La5YGa6 in Cmmm
functional: ML-r2SCAN
ħω_p: 3.2 eV

La<sub>4</sub>Pd<sub>12</sub>Al intermetallic in Im-3m, cubic
functional: ML-r2SCAN
ħω_p: 3.3 eV